Estimates, from a fitted model

Columns: ML-estimated linear thermal expansion coefficient [10⁻⁶/K]; ML-estimated Youngs modulus [GPa]; ML-estimated enthalpy of formation [eV per atom]
In2Pb2O7, 9.5 170 -1.4
RbNbO6, 30.8 36.0 -1.6
I4/m Rb1.82Fe1.66Ti6.18O16, 8.7 138 -2.9
Rb6Cl8O15, 46.1 20.6 -0.74
BaCo2O3, 12.8 105 -1.8
Ba0.94Sr0.06CsF2.8O0.1, 24.9 40.5 -3.6
Ni0.6Pd0.4, 13.5 178 -0.04
FeGaO, 11.2 174 -1.2